Output of a DFT surrogate

crystal & space group & case & method & ΔEf [eV] \\
\hline
Sr₄Sc₂Te₇ & P2₁/c & neutral Te monovacancy, Te-rich growth conditions & ML-DFT-r2SCAN & 3.70 \\
BaLa₂MnS₅ & I4/mcm & neutral Ba monovacancy, Ba-rich growth conditions & ML-DFT-r2SCAN & 6.93 \\
Ta₃VF₆ & P6₃22 & neutral F monovacancy, F-rich growth conditions & ML-r2SCAN+rVV10 & 5.38 \\
AuSnF₃ & P3 & neutral Sn monovacancy, Sn-rich growth conditions & ML-r2SCAN+rVV10 & 3.04 \\
Cu₂HgSiSe₃S & Cm & neutral S monovacancy, S-rich growth conditions & ML-r2SCAN+rVV10 & 2.07 \\
Ni₃In₂ & P6₃/mmc & neutral Ni monovacancy, Ni-rich growth conditions & ML-DFT-r2SCAN & 0.62 \\
Cs2PbS2 & P21/c & neutral S vacancy, S-rich & ML-r2SCAN+rVV10 & 2.58 \\
V₃B₄ & Immm & neutral B monovacancy, B-rich growth conditions & ML-DFT-r2SCAN & 1.91 \\